Machine-learning estimates, not calculations

The $\mathrm{P_{Si}}$–$\mathrm{V_{C}}$ center in 4H-silicon carbide (space group P6$_{3}$mc, No. 186) was studied in ML-estimated HSE06 (remark: shallow levels aren't counted), where its trap level E$_{t}$ − E$_{v}$ (0/-1) equals 2.29 eV.